VFePd4 [P4/mmm]
functional: ML-DFT-r2SCAN
optical dielectric constant (real part, 633 nm): -9.4

ordered ScGaAs0.25P1.75 [P6_3/mmc, hexagonal], neutral Sc-site vacancy, scandium-rich environment
functional: ML-DFT-r2SCAN
unrelaxed defect formation energy: 5.6 eV

Ba2Pt4Zn5 [Fmmm, orthorhombic]
functional: ML-DFT-r2SCAN
optical dielectric constant (real part, 633 nm): -5.0

HfMnCu4 [F-43m]
functional: ML-DFT-r2SCAN
interband imaginary permittivity ε″ at 1.5 eV: 22.2